Properties predicted by machine learning for known or invented materials (not simulated directly):

[ML-DFT-r2SCAN] O6 Si2 Zr1 (space group C2/c, #15), temperature: 300: lattice contribution to the thermal conductivity at 300 K (directional average, single isotope per element, r2SCAN + BTE) = 9 W m⁻¹ K⁻¹
[ML-DFT-r2SCAN] aluminium trichloride (space group R3̄c, #167), temperature: 300: lattice contribution to the thermal conductivity at 300 K (directional average, single isotope per element, r2SCAN + BTE) = 6 W m⁻¹ K⁻¹